Machine-learning estimates for possibly hypothetical materials (not simulated directly):

Mg2(TeO4)(OH)2 [C2] | ML-r2SCAN shifted to the HSE06 gap | theoretical maximum power conversion efficiency of a 0.5 μm thick solar cell from direct absorption 0.0 %
SrCaCu(PO4)2 [P-1] | ML-r2SCAN shifted to the HSE06 gap | theoretical maximum power conversion efficiency of a 0.5 μm thick solar cell from direct absorption 0.0 %
BiI2Br [C2/m] | ML-r2SCAN shifted to the HSE06 gap with spin–orbit coupling | theoretical maximum power conversion efficiency of a 0.5 μm thick solar cell from direct absorption 17.9 %
RbPbAs [P63mc] | ML-r2SCAN+rVV10 shifted to the HSE06 gap | theoretical maximum power conversion efficiency of a 0.5 μm thick solar cell from direct absorption 19.4 %
tetragonal RaBrI [P4/nmm] | ML-r2SCAN+rVV10 shifted to the HSE06 gap | theoretical maximum power conversion efficiency of a 0.5 μm thick solar cell from direct absorption 0.0 %
Na3LiH8N4 [I-42m] | ML-r2SCAN shifted to the HSE06 gap | theoretical maximum power conversion efficiency of a 0.5 μm thick solar cell from direct absorption 0.2 %
monoclinic C8H10Tl2O10 [P2_1/c] | ML-r2SCAN+rVV10 shifted to the HSE06 gap | theoretical maximum power conversion efficiency of a 0.5 μm thick solar cell from direct absorption 0.0 %
rhombohedral NiMn3P6Te2O24 [R3] | ML-r2SCAN+U shifted to the HSE06 gap | theoretical maximum power conversion efficiency of a 0.5 μm thick solar cell from direct absorption 11.0 %
monoclinic PdAg2F5 [C2/c] | ML-r2SCAN shifted to the HSE06 gap | theoretical maximum power conversion efficiency of a 0.5 μm thick solar cell from direct absorption 8.9 %
orthorhombic GaCdOAs [Pca2_1] | ML-r2SCAN shifted to the HSE06 gap | theoretical maximum power conversion efficiency of a 0.5 μm thick solar cell from direct absorption 16.0 %
Li2TeGeCl6 [R3] | ML-r2SCAN+rVV10 shifted to the HSE06 gap | theoretical maximum power conversion efficiency of a 0.5 μm thick solar cell from direct absorption 4.0 %
cubic C3H9Cl9O2 [Pm-3n] | ML-r2SCAN+rVV10 shifted to the HSE06 gap | theoretical maximum power conversion efficiency of a 0.5 μm thick solar cell from direct absorption 0.0 %
monoclinic C8H16CrN8Ir [C2/m] | ML-r2SCAN+rVV10 shifted to the HSE06 gap | theoretical maximum power conversion efficiency of a 0.5 μm thick solar cell from direct absorption 0.1 %
RaNi3V2O8(OH)2 [R-3m] | ML-r2SCAN+U shifted to the HSE06 gap | theoretical maximum power conversion efficiency of a 0.5 μm thick solar cell from direct absorption 0.2 %
monoclinic MoSr3O6 [P2_1/c] | ML-r2SCAN shifted to the HSE06 gap | theoretical maximum power conversion efficiency of a 0.5 μm thick solar cell from direct absorption 0.4 %
orthorhombic Y2Cs3F9 [Cmce] | ML-r2SCAN+rVV10 shifted to the HSE06 gap | theoretical maximum power conversion efficiency of a 0.5 μm thick solar cell from direct absorption 0.0 %
monoclinic C4H5N3Se [P2_1/c] | ML-r2SCAN+rVV10 shifted to the HSE06 gap | theoretical maximum power conversion efficiency of a 0.5 μm thick solar cell from direct absorption 0.1 %
orthorhombic Be2ZnSeS2 [Cmc2_1] | ML-r2SCAN+rVV10 shifted to the HSE06 gap | theoretical maximum power conversion efficiency of a 0.5 μm thick solar cell from direct absorption 0.0 %
monoclinic LiBrF4 [C2/c] | ML-r2SCAN shifted to the HSE06 gap | theoretical maximum power conversion efficiency of a 0.5 μm thick solar cell from direct absorption 0.1 %
monoclinic PuY2K3O6 [C2/m] | ML-r2SCAN shifted to the HSE06 gap | theoretical maximum power conversion efficiency of a 0.5 μm thick solar cell from direct absorption 5.8 %
orthorhombic CoZnSr2O4 [Cmc2_1] | ML-r2SCAN+U shifted to the HSE06 gap | theoretical maximum power conversion efficiency of a 0.5 μm thick solar cell from direct absorption 1.4 %
monoclinic Sn2PbSrSe4 [P2/m] | ML-r2SCAN shifted to the HSE06 gap with spin–orbit coupling | theoretical maximum power conversion efficiency of a 0.5 μm thick solar cell from direct absorption 2.8 %
Hf3SnO8 [Immm] | ML-r2SCAN shifted to the HSE06 gap | theoretical maximum power conversion efficiency of a 0.5 μm thick solar cell from direct absorption 0.0 %
monoclinic Mn3Mg2LiO8 [C2/m] | ML-r2SCAN+U shifted to the HSE06 gap | theoretical maximum power conversion efficiency of a 0.5 μm thick solar cell from direct absorption 7.1 %